Estimates for ideal, clean interfaces

surrogate r2SCAN+rVV10 gives I-42d AgInS2(110) on I-42d CdSnP2(110) a work of separation per unit area of 1.3 J/m^2.
surrogate r2SCAN+rVV10 gives an orthorhombic nickel germanide (001)/hexagonal hafnium (0001) stack a work of separation per unit area of 4.1 J/m^2.
surrogate r2SCAN+rVV10 predicts that a hexagonal zirconium (10-10)/orthorhombic Pd3Te2 (110) stack has a work of separation per unit area of 3.5 J/m^2.
surrogate r2SCAN+rVV10 gives Cmcm YGe(001) on I4/mcm TlInTe2(110) (remark: this method failed a lab check: work of separation) a work of separation per unit area of 1.3 J/m^2.
surrogate r2SCAN+rVV10 gives a cubic barium selenide (100)/trigonal zirconium disulfide (0001) stack a work of separation per unit area of 0.4 J/m^2.
surrogate r2SCAN+rVV10 predicts that a cubic LiZn (111)/cubic aluminum phosphide (111)A stack (remark: this method failed a lab check: work of separation) has a work of separation per unit area of 1.5 J/m^2.
surrogate r2SCAN+rVV10 predicts that a rhombohedral indium fluoride (01-12)/trigonal samarium oxysulfide (0001) stack has a work of separation per unit area of 1.5 J/m^2.
surrogate r2SCAN+rVV10 gives a cubic scandium arsenide (100)/tetragonal calcium hydride chloride (001) stack (remark: this method failed a lab check: work of separation) a work of separation per unit area of 0.7 J/m^2.
surrogate r2SCAN+rVV10 gives an orthorhombic indium monosulfide (010)/tetragonal InGaP2 (100) [zincblende (110)] stack a work of separation per unit area of 1.2 J/m^2.
surrogate r2SCAN+rVV10 gives Pnma Ni2Ge(001) on P-3m1 La2O3(0001) (remark: this method failed a lab check: work of separation) a work of separation per unit area of 1.4 J/m^2.
surrogate r2SCAN+rVV10 gives a bcc molybdenum (100)/α-Al (110) stack a work of separation per unit area of 4.6 J/m^2.
surrogate r2SCAN+rVV10 predicts that an AlB2-type yttrium disilicide (10-10)/α-Al (110) stack has a work of separation per unit area of 1.8 J/m^2.
surrogate r2SCAN+rVV10 gives a fcc actinium (111)/bct protactinium (110) stack a work of separation per unit area of 2 J/m^2.
surrogate r2SCAN+rVV10 gives a hexagonal ZrNi3 (10-11)/cubic rhodium silicide (110) stack a work of separation per unit area of 4.2 J/m^2.
surrogate r2SCAN+rVV10 gives Ir(001) on CoO-ended PtCoO2(01−11) (delafossite structure) (remark: this method has passed no lab check, and failed one on pairs that react) an interface separation energy of 3.1 J/m^2.
surrogate r2SCAN+rVV10 predicts that a hexagonal Ti3Se4 (10-10)/β-Ta2N (10-10) stack has a work of separation per unit area of 2.1 J/m^2.